Estimated by a model fitted to DFT

Within ML-predicted r2SCAN+rVV10, a tetragonal Pd4S(100)/cubic NaCl(110) stack (remark: this method failed a lab check: work of separation) is found to have a work of separation per unit area of 0.81 J/m2. an α-MoGe2(100)/monoclinic XeF3(10-1) stack was studied in ML-predicted r2SCAN+rVV10 (remark: this method failed a lab check: work of separation), where its work of separation per unit area equals 2.69 J/m2. a cubic CaO(100)/tetragonal SrMoO4(001) stack was studied in ML-predicted r2SCAN+rVV10, where its work of separation per unit area equals 0.51 J/m2. a chalcopyrite MgGeAs2(110)/tetragonal CdSiAs2(110) stack was studied in ML-predicted r2SCAN+rVV10, where its work of separation per unit area equals 1.43 J/m2. Within ML-predicted r2SCAN+rVV10, a bcc Nb(100)/trigonal Li2CeP2(10-11) stack (remark: this method failed a lab check: work of separation) is found to have a work of separation per unit area of 3.03 J/m2. an α-Ta(110)/sillenite Bi12SiO20(110) stack was studied in ML-predicted r2SCAN+rVV10 (remark: this method failed a lab check: work of separation), where its work of separation per unit area equals 3.72 J/m2. Pt(111) on YAlO3(010) (orthorhombic perovskite structure) was studied in ML-predicted r2SCAN+rVV10 (remark: this method failed a lab check: a work of adhesion's change between two substrates), where its interface separation energy equals 1.98 J/m2. Within ML-predicted r2SCAN+rVV10, Fm-3m Al(100) on P3121 BaZnO2(10-10) (remark: this method failed a lab check: work of separation) is found to have a work of separation per unit area of 1.68 J/m2.